Estimates, from a fitted model

Quick answer: F has a room-temperature ML-estimated elastic constant C11 of 6.2 GPa. By comparison, the ML-estimated C11 of rubidium hexafluorophosphate (RbPF6) is 26 GPa.